Estimated by a model fitted to DFT

{"compound": "Rb2O(111) deposited on Ge4As2Te7(0001)", "method": "ML-r²SCAN+rVV10", "work of separation [J/m²]": 0.3}
{"compound": "P63/mmc Ti(0001) on Fm-3m KH(100)", "method": "ML-r²SCAN+rVV10", "remark": "this method failed a lab check: work of separation", "work of separation [J/m²]": 0.8}
{"compound": "CaZn2As2(10-11) deposited on PbI2(0001)", "method": "ML-r²SCAN+rVV10", "work of separation [J/m²]": 0.2}
{"compound": "Zr(10-10) deposited on Cr2AlC(0001)", "method": "ML-r²SCAN+rVV10", "work of separation [J/m²]": 4.4}
{"compound": "NbSe3(001) deposited on A15 W(100)", "method": "ML-r²SCAN+rVV10", "work of separation [J/m²]": 3}
{"compound": "I4/m Nb21S8(110) on Fm-3m Cu(100)", "method": "ML-r²SCAN+rVV10", "work of separation [J/m²]": 3.4}
{"compound": "TiSe(10-10) deposited on CdP2(100)", "method": "ML-r²SCAN+rVV10", "remark": "this method failed a lab check: work of separation", "work of separation [J/m²]": 0.4}
{"compound": "NiSi(001) deposited on SrSn(010)", "method": "ML-r²SCAN+rVV10", "work of separation [J/m²]": 1.6}
{"compound": "BeO(0001)A deposited on Te2O5(001)", "method": "ML-r²SCAN+rVV10", "work of separation [J/m²]": 2}
{"compound": "ScGe(010) deposited on TaMoN(001)", "method": "ML-r²SCAN+rVV10", "work of separation [J/m²]": 1.6}
{"compound": "BaAg2(112) deposited on LaGa2(10-12)", "method": "ML-r²SCAN+rVV10", "work of separation [J/m²]": 1.5}
{"compound": "Mn2Au(103) deposited on Cu15Si4(110)", "method": "ML-r²SCAN+rVV10", "work of separation [J/m²]": 2.7}
{"compound": "Ni2Ge(101) deposited on MgPd(111)", "method": "ML-r²SCAN+rVV10", "work of separation [J/m²]": 2.8}
{"compound": "TiSb2(110) deposited on As(0001)", "method": "ML-r²SCAN+rVV10", "work of separation [J/m²]": 0.8}
{"compound": "Fm-3m Rh2P(110) on P4/mcc NbTe4(110)", "method": "ML-r²SCAN+rVV10", "work of separation [J/m²]": 1.4}
{"compound": "PtGe2(101) deposited on CuAu(101)", "method": "ML-r²SCAN+rVV10", "work of separation [J/m²]": 2.2}